These calculated values have been blurred a little, so none is exact

Mg on Sc's site next to a vacancy of Sc in bixbyite Sc2O3 was studied in approximate HSE06 (remark: Mg_Sc–v_Sc(+1) can rearrange into a lower defect; the host may rearrange around Mg_Sc–v_Sc(+1)), where its transition level above valence band (+1/0) equals -0.18 eV.

Within approximate HSE06, La on the Hf site in monoclinic HfO2 (P21/c) (remark: the host may rearrange around La_Hf(+1)) is found to have a transition level for +1/0 relative to the VBM of 0.4 eV.